Calculated results with some random noise added

monoclinic HfO2, +3 state of In on interstitial sites | approximate r2SCAN | migration barrier (within the (-1 0 2) plane): 2.33 eV